Na$_{3}$B$_{5}$O$_{8}$S [P2$_{1}$/c, No. 14]
functional: ML-r²SCAN shifted to the HSE06 gap
estimated onset above band gap: 0.151 eV

Rh$_{2}$IrNi$_{3}$Hf$_{12}$ [Pmmn, No. 59]
functional: ML-DFT-r2SCAN
transverse sound speed: 1.99 km/s